Rough figures, taken from calculations and perturbed at random.

Property: energy of the highest-lying transition state in which the impurity atom moves; system: V_Cu-mediated W_Cu diffusion in Cu (Fm-3m, fcc); approximate DFT-r2SCAN value: about 1.1 eV.
If you need the Eb (energy cost of separating the pair) for neutral defects for the hafnium–hydrogen complex (Hf_Al–Hᵢ) in theta-Al₂O₃ (C2/m), approximate DFT-HSE06 gives about 4.18 eV.
If you need the GB segregation free energy for Y-doped Ni at 550 K, approximate DFT-r2SCAN gives about -1.7 eV.
For Zn in Pd at 900 K, the approximate DFT-r2SCAN GB segregation free energy is about -0.14 eV.
The approximate r2SCAN+rVV10 with HSE06 band edges data give the VBO (bottom layer − the top layer) for an YOI/MoSe₂ heterobilayer (remark: this method failed a lab check: barrier for holes) as about 1.04 eV.
The Eb (energy cost of separating the pair) for Fermi energy at the conduction band edge that approximate DFT-HSE06 assigns to the magnesium–strontium complex (Mg_Hf–Sr_Hf) in monoclinic HfO₂ (P2₁/c) (remark: Mg_Hf–Sr_Hf(-4) may not be converged) is about -0.85 eV.
If approximate DFT-r2SCAN is used for Te in place of Ge or Si at the interface of Ge on Si(110) (1.59×10¹⁴ per cm²), the resulting impurity energy at the interface relative to the Si interior is 0.0 eV.
Approximate HSE06 + spin-orbit coupling | Se for Si in the film (site 1, with 2 Ti and 2 Si as neighbours) at a contact of amorphous Ti0.50Si0.50 on Si, wide sample 9 | E_seg relative to the bulk | about -2.01 eV
